Surrogate-model predictions (not simulated directly).

When Ru2TiGe (Fm-3m) is calculated with ML-r2SCAN, the estimated least direct gap slope with log volume is -0.8 eV.
We ran ML-r2SCAN on Li2B4O7 (I4_1cd) and found that its estimated least direct gap slope with log volume is -4.5 eV.
We ran ML-r²SCAN+rVV10 on Na2SeS4 (Pnma) and found that its estimated least direct gap slope with log volume is 0.6 eV.
When SmAsTe (Pnma) is calculated with ML-r2SCAN (remark: 4f levels left out), the estimated least direct gap slope with log volume is -0.5 eV.
We ran ML-r²SCAN+U on Zn2ScNbO6 (R3) and found that its estimated least direct gap slope with log volume is -0.5 eV.
When NH4ZrSnF7 (Pmna) is calculated with ML-r2SCAN, the estimated least direct gap slope with log volume is 3.3 eV.
We ran ML-r²SCAN+U+rVV10 on Fe3CoSe3OF24 (P-1) and found that its estimated least direct gap slope with log volume is 0.3 eV.
When Zn2Al3Sb3Te2 (C2) is calculated with ML-r2SCAN, the estimated least direct gap slope with log volume is -1.1 eV.